Surrogate-model predictions

Within surrogate HSE06 hybrid DFT, the Mo-Se pair (Mo$_{\mathrm{Hf}}$–Se$_{\mathrm{O}}$) in ferroelectric orthorhombic hafnia (remark: shallow levels aren't counted) is found to have a (+6/+4) charge transition level above the VBM of 0.65 eV.